# Properties predicted by machine learning for materials that may not exist

Calculations on LaYMgSi₂ [No. 55] with ML-r2SCAN meta-GGA yield an ε_2 at 633 nm of 19.6.
Calculations on C₆H₁₂N₆O₁₀Mg [No. 2] with ML-r2SCAN+rVV10 yield a vibrational free energy at 600 K of 115 meV atom⁻¹.
With ML-HSE06 hybrid DFT, we obtain for CoPdSn₂O₆ [No. 65] a high-frequency polarizability α_∞ of 16.9 Å³ per formula unit.
With ML-r2SCAN meta-GGA, we obtain for a neutral Ba vacancy in BaV₃Se₃ [No. 176] (Ba-rich) a defect formation energy (no ionic relaxation) of 3.02 eV.